Surrogate-model predictions

[surrogate r2SCAN+rVV10] WB(001)/Nb3Al2C(100) interface: work of separation = 4.16 J/m²
[surrogate r2SCAN+rVV10] Sc2C(01-11)/PrMg2(110) interface: work of separation = 1.84 J/m²
[surrogate r2SCAN+rVV10] TiAl(101) on W2C(101) (ζ-Fe2N structure) (remark: this method has passed no lab check, and failed one on pairs that react): work of separation = 4.41 J/m²
[surrogate r2SCAN+rVV10] VH2(110)/tetragonal PbTiO3(210) interface (remark: this method failed a lab check: work of separation): work of separation = 1.93 J/m²
[surrogate r2SCAN+rVV10] P4/nmm ZrS(001) on P42/mnm IrO2(110): work of separation = 2.36 J/m²
[surrogate r2SCAN+rVV10] V3B2(110)/NiAl(110) interface: work of separation = 5.15 J/m²
[surrogate r2SCAN+rVV10] Li(110)/trigonal SiO2(10-10) interface (remark: this method failed a lab check: work of separation): work of separation = 3.33 J/m²
[surrogate r2SCAN+rVV10] KHgF3(100)/ZrSiO4(110) interface: work of separation = 1.82 J/m²